Task: estimate the ML-r²SCAN result for TiPdCuIn (space group F-43m).
Answer: elastic constant C12 142 GPa

Task: estimate the ML-r²SCAN result for ThAl12 (space group I-4m2).
Answer: elastic constant C12 63 GPa

Q: What does ML-r2SCAN+U give for MnFeGaO4 (space group Imma)?
A: The elastic constant C12 is 109 GPa.

Task: estimate the ML-r²SCAN result for Zr2Sc10Cu9Ge3 (space group P4/mmm).
Answer: elastic constant C12 65 GPa